Y2CaPN4F (space group I4/mcm) by ML-r2SCAN meta-GGA (remark: without LO-TO splitting) => highest optical phonon frequency at Γ 1037 1/cm
VNi2BO6 (space group Pnma) by ML-r2SCAN+U (remark: without LO-TO splitting) => highest optical phonon frequency at Γ 1092 1/cm
InNa7Br7Cl (space group P21/c) by ML-r2SCAN meta-GGA (remark: without LO-TO splitting) => highest optical phonon frequency at Γ 205 1/cm
B2P2O7F2 (space group P-1) by ML-r2SCAN meta-GGA (remark: without LO-TO splitting) => highest optical phonon frequency at Γ 1297 1/cm